Surrogate-model predictions

Q: What does estimated r2SCAN+rVV10 give for I41/a CaWO4(101) on Pna21 ZnCl2(100)?
A: The ideal work of separation is 0.83 J m⁻².

Q: What does estimated r2SCAN+rVV10 give for HfS2(0001) covered by Cu2O(110)?
A: The ideal work of separation is 0.87 J m⁻².

Task: estimate the estimated r2SCAN+rVV10 result for Sm2O2Se(01-11) covered by Mg(10-11) (remark: this method failed a lab check: work of separation).
Answer: ideal work of separation 1.16 J m⁻²

Q: What does estimated r2SCAN+rVV10 give for I4/m Hf5Te4(110) on R-3m RbHoO2(0001) (remark: this method failed a lab check: work of separation)?
A: The ideal work of separation is 0.21 J m⁻².